Q: What does ML-PBEsol give for cubic CoRh7 [Fm-3m, cubic]?
A: The ρ(300 K) is 6.8 micro-ohm cm.

Q: What does ML-r2SCAN give for MgLiTe2 [P4/nmm]?
A: The ρ(300 K) is 32.5 micro-ohm cm.